## Ca0.5Pb0.5Zr0.75Sn0.25O3–Ba0.5Ca0.5Zr0.25Hf0.75O3 heterointerface on a (001) SrZr0.75Sn0.25O3 substrate
an ML model of a dielectric-dependent hybrid+SOC results
remark: this method failed a lab check
conduction band offset of the second layer with respect to the first layer: 0.11 eV

## KTa0.25Sb0.75O3–Sr0.5Pb0.5Zr0.5Hf0.5O3 heterointerface on a (001) KTa0.25Sb0.75O3 substrate
an ML model of a dielectric-dependent hybrid+SOC results
remark: this method failed a lab check
conduction band offset of the second layer with respect to the first layer: 2.53 eV

## CaSnO3–Ba0.5Ca0.5Sn0.75Ti0.25O3 heterointerface on a (001) KTaO3 substrate
an ML model of a dielectric-dependent hybrid+SOC results
remark: this method failed a lab check
conduction band offset of the second layer with respect to the first layer: 0.50 eV

## SrHf0.25Ti0.75O3–K0.5Na0.5NbO3 heterointerface on a (001) SrHf0.25Ge0.75O3 substrate
an ML model of a dielectric-dependent hybrid+SOC results
remark: this method failed a lab check
conduction band offset of the second layer with respect to the first layer: -0.64 eV

## LaGaO3–KSbTe3 heterointerface on a (001) SrTiO3 substrate
an ML model of a dielectric-dependent hybrid+SOC results
remark: this method failed a lab check
conduction band offset of the second layer with respect to the first layer: -2.30 eV

## Ba0.5Ca0.5ZrO3/La0.5Bi0.5In0.5Y0.5O3 on La0.5Bi0.5In0.5Y0.5O3(001)
an ML model of a dielectric-dependent hybrid+SOC results
remark: this method failed a lab check
conduction band offset of the second layer with respect to the first layer: -0.30 eV

## Ba0.5Sr0.5TiO3–KTaO3 heterointerface on a (001) BaSnO3 substrate
an ML model of a dielectric-dependent hybrid+SOC results
remark: this method failed a lab check
conduction band offset of the second layer with respect to the first layer: 0.19 eV

## β-(In0.125Ga0.875)2O3–β-(Al0.625Ga0.375)2O3 heterointerface on a (001) β-Al1.25In0.5Ga0.25O3 substrate
an ML model of a dielectric-dependent hybrid+SOC results
remark: this method failed a lab check
conduction band offset of the second layer with respect to the first layer: 1.22 eV

## KNb0.75Sb0.25O3/KNbO3 on KTaO3(001)
an ML model of a dielectric-dependent hybrid+SOC results
remark: this method failed a lab check
conduction band offset of the second layer with respect to the first layer: -0.10 eV

## SrHfO3–BiScO3 heterointerface on a (001) AgNbO3 substrate
an ML model of a dielectric-dependent hybrid+SOC results
remark: this method failed a lab check
conduction band offset of the second layer with respect to the first layer: -1.44 eV

## Na0.5Ag0.5TaO3–KTa0.25Nb0.75O3 heterointerface on a (001) SrTiO3 substrate
an ML model of a dielectric-dependent hybrid+SOC results
remark: this method failed a lab check
conduction band offset of the second layer with respect to the first layer: -0.94 eV

## La0.5Y0.5ScO3–NaTa0.5Nb0.5O3 heterointerface on a (001) PrScO3 substrate
an ML model of a dielectric-dependent hybrid+SOC results
remark: this method failed a lab check
conduction band offset of the second layer with respect to the first layer: -2.64 eV

## Ba0.5Ca0.5Sn0.5Ti0.5O3–Sr0.5Ca0.5SnO3 heterointerface on a (001) LSAT substrate
an ML model of a dielectric-dependent hybrid+SOC results
remark: this method failed a lab check
conduction band offset of the second layer with respect to the first layer: -0.47 eV

## K0.5Na0.5Nb0.5Sb0.5O3–AgTaO3 heterointerface on a (001) Na0.5Ag0.5Ta0.5Nb0.5O3 substrate
an ML model of a dielectric-dependent hybrid+SOC results
remark: this method failed a lab check
conduction band offset of the second layer with respect to the first layer: -0.56 eV

## β-(Al0.375Ga0.625)2O3–β-Al0.75In0.5Ga0.75O3 heterointerface on a (010) β-Al1.5In0.5O3 substrate
an ML model of a dielectric-dependent hybrid+SOC results
remark: this method failed a lab check
conduction band offset of the second layer with respect to the first layer: -0.84 eV

## LaGaO3/BiIn0.25Lu0.75O3 on LaSc0.75In0.25O3(001)
an ML model of a dielectric-dependent hybrid+SOC results
remark: this method failed a lab check
conduction band offset of the second layer with respect to the first layer: -0.63 eV

## AgNbO3–PbHfO3 heterointerface on a (001) SrSnO3 substrate
an ML model of a dielectric-dependent hybrid+SOC results
remark: this method failed a lab check
conduction band offset of the second layer with respect to the first layer: 1.20 eV

## KTa0.5Nb0.5O3–PbSnO3 heterointerface on a (001) SrSn0.25Ti0.75O3 substrate
an ML model of a dielectric-dependent hybrid+SOC results
remark: this method failed a lab check
conduction band offset of the second layer with respect to the first layer: 0.45 eV

## LaLuO3–LaScO3 heterointerface on a (001) LaScO3 substrate
an ML model of a dielectric-dependent hybrid+SOC results
remark: this method failed a lab check
conduction band offset of the second layer with respect to the first layer: -0.81 eV

## BiScO3–Na0.5Ag0.5TaO3 heterointerface on a (001) SrHf0.75Ti0.25O3 substrate
an ML model of a dielectric-dependent hybrid+SOC results
remark: this method failed a lab check
conduction band offset of the second layer with respect to the first layer: -0.23 eV

## LaAlO3–NaSbO3 heterointerface on a (001) CaTiO3 substrate
an ML model of a dielectric-dependent hybrid+SOC results
remark: this method failed a lab check
conduction band offset of the second layer with respect to the first layer: -2.62 eV

## β-(Al0.625Ga0.375)2O3–β-(In0.125Ga0.875)2O3 heterointerface on a (−201) β-Al0.75In0.5Ga0.75O3 substrate
an ML model of a dielectric-dependent hybrid+SOC results
remark: this method failed a lab check
conduction band offset of the second layer with respect to the first layer: -0.97 eV

## Ba0.5Ca0.5Zr0.5Hf0.5O3–KTaO3 heterointerface on a (001) KTaO3 substrate
an ML model of a dielectric-dependent hybrid+SOC results
remark: this method failed a lab check
conduction band offset of the second layer with respect to the first layer: -1.84 eV

## β-(In0.25Ga0.75)2O3–β-AlGaO3 heterointerface on a (010) β-Al0.25Ga1.75O3 substrate
an ML model of a dielectric-dependent hybrid+SOC results
remark: this method failed a lab check
conduction band offset of the second layer with respect to the first layer: 1.63 eV